ML-DFT (r2SCAN) gives non-crystalline Ge₃₄Sb₂₅Te₂₄Se₁₇ (remark: a learned potential made the glass) a static dielectric constant ε0 of 32.1.
ML-r2SCAN+rVV10 gives cubic PdCu₃(110) deposited on tetragonal TiAl(101) (remark: this method failed a lab check) a W_sep of 3.85 J/m².
ML-DFT (r2SCAN) gives scandium aluminum oxide (ScAlO₂) (R3̄m, #166) (remark: without LO-TO splitting) a highest Γ-point phonon frequency of 665 cm^-1.
ML-r2SCAN with HSE06 band edges predicts that an Au₃In/BAs(001) Schottky contact (remark: this method failed a lab check) has an electron injection barrier of 1.39 eV.
ML-DFT (r2SCAN) predicts that the (100) surface of Ba3P2O8 (P21/c) has an ionisation energy of 5.27 eV.
ML-DFT (r2SCAN) predicts that the (110) facet of intermetallic NiZn (Pm3̄m, #221) has a workfunction of 4.85 eV.
ML-hybrid DFT (HSE06) predicts that titanium iridium nickel arsenide (TiIrNiAs₂) (P4/nmm, #129) has an estimated band gap of 0.00 eV.
ML-hybrid DFT (HSE06) predicts that the (311) facet of KY(PO₄)F (C2/m, #12) (from the bulk band edges) has an ionisation energy of 8.12 eV.
ML-DFT (r2SCAN) gives AuGa2 on GaAs(110) an interfacial energy γ of 0.79 J/m².
ML-r2SCAN with hybrid band edges gives the GaN/amorphous Ti₀.₉Dy₀.₁O₁.₉₅ interface (remark: a learned potential made the glass; this method failed a lab check; 4f levels left out) a ΔEc (Ti₀.₉Dy₀.₁O₁.₉₅ relative to GaN) of 0.65 eV.
ML-DFT (r2SCAN) predicts that the (110) facet of intermetallic BaRuZn₂In (P4/mmm, #123) has a r²SCAN adsorption energy of OOH of 2.29 eV.
ML-r2SCAN+rVV10 predicts that amorphous Zr65La27Ta8 oxide (remark: a learned potential made the glass) has an energy of formation of -3.67 eV per atom.
ML-r2SCAN+rVV10 predicts that cubic FeCo(110) deposited on orthorhombic Ta₃N₅(110) (remark: this method failed a lab check) has a W_sep of 2.35 J/m².
ML-DFT (PBEsol) predicts that calcium tantalum telluride (Ca₂TaTe₄) (P1̄, #2) has an electrical resistivity at 300 K of 140 μΩ cm.
ML-DFT (r2SCAN) gives Sc₄SbTe₃ (P3̄m1, #164) an estimated band gap of 0.00 eV.
ML-r2SCAN+rVV10 gives Pt₃Sn(111) bonded to Al-terminated Ti₂AlN(0001) (remark: this method failed a lab check) a W_sep of 3.72 J/m².
ML-r2SCAN with HSE06 band edges predicts that substitutional titanium on the niobium site (Ti(Nb)) in lutetium niobium oxide (LuNbO₄) (P2/c, #13) (remark: further charges may be stable) has a (0/−) defect level above the top of the valence band of 1.01 eV.
ML-DFT (r2SCAN) predicts that YScTe₂S₂O₁₃ (R3, #146) has a hole effective mass of 6.8 m_e.
ML-r2SCAN+rVV10 predicts that SrHCl (P4/nmm, #129) (at 300 K) has an isotope-pure lattice thermal conductivity (LTC) of 4.7 W/m-K.
ML-r2SCAN+rVV10 with HSE06 band edges gives a cubic Fe(111) contact to tetragonal BaTiO₃(110) (remark: this method failed a lab check) an electron injection barrier of 0.10 eV.
ML-hybrid DFT (HSE06) gives the (010) facet of KCrP₂O₇ (P2₁/c, #14) (from the bulk band edges) an ionisation energy of 7.47 eV.
ML-DFT (r2SCAN) gives Mg2Zn4Au3F15 (C2/c) a hole effective mass of 5.9 m_e.
ML-r2SCAN+rVV10 with HSE06 band edges gives Re(0001) on Mg-ended KMgF3(001) (cubic perovskite structure) an electron injection barrier of 4.68 eV.
ML-DFT (r2SCAN) predicts that non-crystalline Ge₄₄Si₂₁Se₃₅ (remark: a learned potential made the glass) has a static dielectric constant ε0 of 15.5.
ML-r2SCAN+U+rVV10 and HSE06 gives FeAs₂F₁₂ (P1̄, #2) a high-frequency dielectric constant ε∞ of 2.08.
ML-HSE06 + SOC gives the interface of AlP₀.₀₆₂₅Sb₀.₉₃₇₅ with In₀.₁₈₇₅Al₀.₈₁₂₅As₀.₃₇₅Sb₀.₆₂₅, (001) orientation, at the in-plane lattice constant of Al₀.₅Ga₀.₅Sb (remark: this method failed a lab check) a ΔEv (AlP₀.₀₆₂₅Sb₀.₉₃₇₅ relative to In₀.₁₈₇₅Al₀.₈₁₂₅As₀.₃₇₅Sb₀.₆₂₅) of 0.02 eV.
ML-DFT (r2SCAN) gives rhodium copper silicide (RhCuSi₃) (Fmm2, #42) an estimated band gap of 0.00 eV.
ML-r2SCAN+rVV10 predicts that silver cadmium aluminum sulfide (AgCd₂AlS₄) (I4̄, #82) (at 300 K) has an isotope-pure lattice thermal conductivity (LTC) of 1.70 W/m-K.
ML-DFT (r2SCAN) predicts that non-crystalline 69.7SnO₂–10.7Y₂O₃–18GeO₂–1.7Al₂O₃ (mol%) (remark: a learned potential made the glass) has a static dielectric constant ε0 of 14.3.
ML-r2SCAN with HSE06's shift predicts that non-crystalline 65.8SiO₂–24.2Al₂O₃–10.1B₂O₃ (mol%) (remark: a learned potential made the glass; this method failed a lab check) has an estimated Tauc bandgap Eg of 6.70 eV.
ML-r2SCAN+rVV10 predicts that non-crystalline As₂₅P₁₇Sn₅₈ (remark: a learned potential made the glass) has a volumetric mass density of 5.72 g cm⁻³.
ML-r2SCAN+rVV10 gives an isolated Y impurity in Fe (R3̄m, #166) an enthalpy of solution from the pure element of 2.03 eV.